Estimates from a network trained on simulations for possibly hypothetical materials

Compound; Symmetry; Theory; Predicted band gap [eV]
MgNiGa₂; No. 44; ML-DFT-r2SCAN; 0.0
Lu₂Ni₆Ga₅; No. 200; ML-DFT-r2SCAN; 0.0